Wherever a method is named below, the value is a machine-learned estimate of what it would give, not a calculation or measurement. Some random noise has been added.

For the dopant segregation energy of a single O interstitial at the interface of HfGe on SiGe(001) (remark: an idealized interface), ML-predicted r²SCAN yields -1.7 eV.
[ML-predicted HSE06] The association energy for neutral defects (positive if bound) for the P_W-Te_Se associate in 2H-WSe2 is -0.1 eV.
For a layer of gold(111) on a substrate of lanthanum oxide (0001) with a sheet density of 1.3e15 H atoms per cm² sandwiched between them (remark: this method failed a lab check: a work of adhesion's change between two substrates), the impurity-modified work of separation at the ML-predicted r²SCAN+rVV10 level of theory is 0.6 J/m^2.
The ML-predicted HSE06 value of the binding energy Eb (neutral defects, energy released on pairing) for the tin-manganese pair (SnGe–MnGe) in α-Ge is 0.5 eV.
